ML estimates for possibly hypothetical materials.

[ML-r²SCAN] Zr5PdCu4 in P4/mmm: interband ε2 (5 eV) = 10
[ML-r²SCAN] Ba2Ni2Sn2N in Fddd: interband ε2 (5 eV) = 5.8
[ML-r²SCAN] La2Rh5Sb2 in P4/mmm: interband ε2 (5 eV) = 9
[ML-r²SCAN] CaWNiSb2 in I-4m2: interband ε2 (5 eV) = 9
[ML-r²SCAN] MgTi5Pt6 in Immm: interband ε2 (5 eV) = 12
[ML-r²SCAN+rVV10] LaNiSn3 in Cmmm: interband ε2 (5 eV) = 9
[ML-r²SCAN] CaAu10Bi in Pmmm: interband ε2 (5 eV) = 5.5
[ML-r²SCAN] AcCdIn2 in Pnma: interband ε2 (5 eV) = 5.1
[ML-r²SCAN] ScRhIr2 in Pmmn: interband ε2 (5 eV) = 11
[ML-r²SCAN] SrIrSc5 in P4/mmm: interband ε2 (5 eV) = 6.0
[ML-r²SCAN] YMgNiSn4 in P4_2/mmc: interband ε2 (5 eV) = 7.0
[ML-r²SCAN] CaLaCuNiPd3 in C2/m: interband ε2 (5 eV) = 6.0
[ML-r²SCAN] Ca2Ni2Ir in C2/c: interband ε2 (5 eV) = 5.2
[ML-r²SCAN] Mg2ZrRh3 in P4/mmm: interband ε2 (5 eV) = 10
[ML-r²SCAN] Ni2HfZn in I4/mmm: interband ε2 (5 eV) = 10
[ML-r²SCAN] Sc2Mo2Zn15 in R-3m: interband ε2 (5 eV) = 9